Estimates, from a fitted model

# ML-estimated lattice constant a [Angstrom]; ML-estimated volume per atom [Å³ per atom]; ML-estimated Debye temperature [K]; ML-estimated shear modulus [gigapascals]
Ru0.89Co0.11O2 (#136): 5.179 10.39 549 92
Sm4Ga11.06FeGe0.94 (#229): 8.79 18.89 313 48.6
Mn2.15Ir4.5Au0.5B2 (#127): 9.37 12.48 298 103
GdBSe3 (#167): 9.49 23.0 223 22.2
rubidium tetrafluorozincate (Rb2ZnF4) (#139): 4.142 16.90 289 20.4
Pr0.92Nd0.08Mo6O12 (#87): 8.69 11.64 484 73
Nb3Br6Cl (#205): 9.46 25.7 180 14.9
Ti0.5Co0.4Bi0.6Pb0.5O3 (#99): 4.048 13.15 307 46.2
Fm-3m AuAgTePd: 6.96 18.75 142 17.2
LaSn1.42Pb1.58 (#221): 4.607 28.7 161 19.6
Im-3 La0.91Fe4Bi11.27Sb0.7: 9.49 25.6 179 28.0
Pa-3 Ir0.8645Rh0.0455Se2: 7.19 18.94 246 48.9
R-3m Cs4CdNi3Cl12: 7.58 26.8 182 10.8
CsVS2O8 (#164): 5.826 15.30 296 18.4
I-43m Li5Al24: 6.74 17.71 456 29.7
P-62m CePtBa: 8.14 32.9 135 13.8
V2Nd0.1Se0.9C (#194): 3.450 12.76 475 86
KLiCaS2 (#139): 4.392 23.2 350 21.4
La2ScZnO6 (#167): 6.255 12.92 432 69
P63/mmc Nb0.18Ta0.82Se2: 3.414 21.7 204 27.0
Pr2ZnNi2 (#127): 7.26 20.2 221 23.7
Se2Sb (#190): 5.389 26.9 171 13.9
P63/mmc Mg2Ho: 6.080 25.6 277 25.2
Mn3Ge3Rh2O12 (#230): 11.22 11.09 477 64